Mg3Al2Ge3O12: ML-estimated volume modulus = 172 GPa